These calculated values have been blurred a little, so none is exact

formula & symmetry & case & method & remark & result \\
\hline
bixbyite In2O3 & Ia-3 & Mo on In's site next to Si on In's site & approximate HSE06 & - & ε(+3/+2) above the valence band maximum 2.23 eV \\
monoclinic ZrO2 & P21/c & C on O's site next to a vacancy of O & approximate HSE06 & - & transition level above valence band (-1/-2) 5.01 eV \\
m-HfO2 & - & S occupying one O site with substitutional Mg on the Hf site as its nearest neighbour & approximate HSE06 & Mg_Hf–S_O(+4) may not be converged & pair binding energy (Mg_Hf(0) + S_O(+4) → Mg_Hf–S_O(+4)) 4.18 eV \\
bulk hexagonal BN & - & N on B's site next to Si on B's site & approximate HSE06 & the host may rearrange around N_B–Si_B(0) & depth of the +1/0 level below the CBM 3.14 eV \\
3C-SiC & - & nearest-neighbour pair of a single O atom replacing C and one P atom in place of a host Si atom & approximate HSE06 & - & binding energy (positive if they attract) (O_C(+1) + P_Si(+1) → O_C–P_Si(+2)) -0.16 eV \\
α-Al2O3 & R-3c & substitutional Hf on the Al sublattice & approximate HSE06 & some electrons of Hf_Al(-2) may be the host's own & transition level for -1/-2 relative to the VBM 8.35 eV \\
α-GaN & - & C on Ga's site next to Sn on Ga's site & approximate HSE06 & - & complex binding energy with E_F at the valence band's top -0.73 eV \\
Si2N2O & Cmc21 & carbon migration by the interstitial mechanism, orthorhombic, charge -2 & approximate r2SCAN & - & energy barrier for diffusion (excluding formation) (along [0 0 1]) 2.58 eV \\
silicon & - & Se_Si-Ni_i pair & approximate HSE06 & - & ε(+1/0) referenced to the valence band edge 0.91 eV \\
anatase TiO2 & I41/amd & vacancy of Ti next to interstitial H & approximate HSE06 & the host may rearrange around v_Ti(0) & complex binding energy with E_F at mid-gap 0.87 eV \\
β-Ga2O3 & - & 1NN complex of a single Be atom replacing Ga with the Ga interstitial & approximate HSE06 & Be_Ga–Ga_i(+2) has rearranged away from the named sites & binding energy (positive if they attract) (Fermi level at the host's own trapped hole's level) 1.82 eV \\
2H-AlN & - & boron replacing an aluminum atom next to lithium substituting for aluminum & approximate HSE06 & - & fixed-charge binding energy (q = 0) 0.54 eV \\
HfZrO4 & Pc & Y-on-Zr substitution next to a single Ga atom replacing Hf, an ordered alloy & approximate HSE06 & - & 0/-2 ionization level above the VBM 1.05 eV \\
α-quartz SiO2 & - & Hf on Si's site next to interstitial K & approximate HSE06 & - & stabilization energy of the pair in Hf_Si(0) + K_i(+1) → Hf_Si–K_i(+1) 0.57 eV \\
wurtzite ZnO & - & complex of copper substituting for zinc and gallium replacing a zinc atom & approximate HSE06 & - & binding energy (positive if they attract) (between neutral defects) 0.79 eV \\
cubic Y2O3 & Ia-3 & Al on Y's site next to a vacancy of Y & approximate HSE06 & the host may rearrange around Al_Y–v_Y(-1) & reaction energy gain for Al_Y(0) + v_Y(-1) → Al_Y–v_Y(-1) 1.34 eV \\